Surrogate-model predictions

formula & space group & system & theory & result \\
\hline
InGaZnO4 & P2/m & Hf_Zn-Nb_Zn pair, an ordered alloy & estimated HSE06 & binding energy of the +2 complex -0.27 eV \\
monoclinic HfO2 & P21/c & interstitial manganese beside an extra, interstitial lithium atom & ML-predicted HSE06 & neutral-state association energy 1.53 eV \\
4H-SiC & P63mc & vanadium (V, which isn't a vacancy) on C's site next to a vacancy of C & ML-predicted HSE06 & binding energy (positive if they attract) (vanadium_C(+1) + v_C(+2) → vanadium_C–v_C(+3)) 0.14 eV \\
θ-Al2O3 & C2/m & Ga_Al-Ni_i complex & estimated HSE06 & binding energy for E_F pinned at the valence band's top -0.03 eV \\
α-quartz SiO2 & - & F_O substitution paired with Y substituting for Si & surrogate HSE06 & binding energy for E_F pinned at the conduction band's bottom 0.12 eV \\
wurtzite GaN & P63mc & sodium interstitial beside zinc substituting for gallium & estimated HSE06 & binding energy of the neutral pair 3.57 eV \\
β-Ga2O3 & - & Si_O-Zn_Ga pair & ML-estimated HSE06 & complex binding energy, Si_O(+4) + Zn_Ga(-1) → Si_O–Zn_Ga(+3) 2.38 eV \\
diamond cubic Si & - & Pd_Si substitution next to a Mn atom at an interstitial site & ML-predicted HSE06 & pair binding energy at total charge 0 1.46 eV \\